Neural-network predictions (not calculations).

ML-r²SCAN+rVV10 with HSE06 band edges gives cubic CdS(110) covered by NdZn(110) (remark: this method failed a lab check; 4f levels left out) a Schottky barrier to the conduction band of -0.11 eV.

ML-r²SCAN+rVV10 gives orthorhombic H3NaRb2 (Pnma) an effective mass of holes of 3.5 m0.